Estimated by a model fitted to DFT

ML-HSE06 predicts that the first-neighbour pair formed by a vacancy left by a missing In atom and S at a site normally held by O in bixbyite In2O3 has a binding energy of the neutral pair of 3.33 eV.
surrogate HSE06 gives Mo on Ti's site next to Sc on Ti's site in anatase TiO2 a binding energy (positive if they attract) (Mo_Ti(+2) + Sc_Ti(-1) → Mo_Ti–Sc_Ti(+1)) of 0.24 eV.
ML-predicted HSE06 gives the nearest-neighbour pair of a single K interstitial and B on the Be sublattice in wurtzite BeO a binding energy (positive if they attract) (between neutral defects) of 4.04 eV.
ML-estimated HSE06 predicts that Al on Hf's site next to interstitial N in monoclinic HfO2 (space group P21/c) has an energy gain upon Al_Hf(-1) + N_i(+2) → Al_Hf–N_i(+1) of 1.98 eV.
surrogate HSE06 predicts that the Ga_O-C_i complex in α-Al2O3 has a binding energy (positive if they attract) (Fermi level at mid-gap) of 2.91 eV.
ML-predicted r2SCAN predicts that Ni interstitial in charge state 0 in ZnO (wurtzite) has a migration barrier of 0.77 eV.
ML-predicted HSE06 predicts that a nearest-neighbor pair of Zn at an Y site and substitutional N on the O sublattice in bixbyite Y2O3 has a fixed-charge binding energy (q = +5) of 1.51 eV.
estimated HSE06 gives substitutional Mg on the Ga site and interstitial H on neighbouring sites in wurtzite GaN (space group P63mc) an association energy for Mg_Ga(-1) + H_i(+1) → Mg_Ga–H_i(0) of 1.12 eV.
surrogate HSE06 gives Sc on the Ca site beside I substituting for F in fluorite CaF2 (remark: shallow levels aren't counted) a depth of the +1/0 level below the CBM of 1.5 eV.
ML-predicted r2SCAN gives B_W + V_W complex in W (bcc) a migration barrier of 1.79 eV.
ML-estimated HSE06 predicts that the Sn_C substitutional defect in the first coordination shell of Sc occupying one Si site in 4H-SiC has a charge-neutral pair binding energy of 1.09 eV.
ML-predicted HSE06 gives Zr substituting for Si beside a Cd atom occupying a Hf site in HfSiO4 (space group I41/amd) (remark: shallow levels aren't counted) a ε(0/-1) referenced to the valence band edge of 0.97 eV.